{"compound": "GaScS2", "space_group": "R-3m", "method": "ML-r2SCAN", "R (below Eg)": 0.258}
{"compound": "HfBe5ZnPIN4", "space_group": "P-1", "method": "ML-r2SCAN and r2SCAN+rVV10", "R (below Eg)": 0.176}
{"compound": "Sr4As2O", "space_group": "Cc", "method": "ML-HSE06", "R (below Eg)": 0.193}
{"compound": "Sr6MnYCr6O18", "space_group": "P-1", "method": "ML-HSE06", "R (below Eg)": 0.146}
{"compound": "Ni3FeO3", "space_group": "Pnnm", "method": "ML-r2SCAN+U and HSE06", "R (below Eg)": 0.208}
{"compound": "BaTaVO6", "space_group": "P312", "method": "ML-HSE06", "R (below Eg)": 0.117}
{"compound": "YNbO4", "space_group": "I41/a", "method": "ML-HSE06", "R (below Eg)": 0.117}
{"compound": "NdBaF5", "space_group": "P4/mmm", "method": "ML-HSE06", "R (below Eg)": 0.0481}
{"compound": "Li3SbS4", "space_group": "I-42m", "method": "ML-r2SCAN and r2SCAN+rVV10", "R (below Eg)": 0.122}
{"compound": "Cs2KPO4", "space_group": "P21/m", "method": "ML-HSE06", "R (below Eg)": 0.0516}
{"compound": "CuCo2F9", "space_group": "C2", "method": "ML-HSE06", "R (below Eg)": 0.080}
{"compound": "hexagonal HgO", "method": "ML-r2SCAN and r2SCAN+rVV10", "R (below Eg)": 0.172}
{"compound": "TiFe2P2O8", "space_group": "R3m", "method": "ML-r2SCAN+U and HSE06", "R (below Eg)": 0.091}
{"compound": "CaBr2", "space_group": "P-62m", "method": "ML-r2SCAN and r2SCAN+rVV10", "R (below Eg)": 0.085}
{"compound": "Pb2Tb2O7", "space_group": "Fd-3m", "method": "ML-r2SCAN", "R (below Eg)": 0.148}
{"compound": "Zn4RbSb3O12", "space_group": "R3", "method": "ML-r2SCAN", "R (below Eg)": 0.099}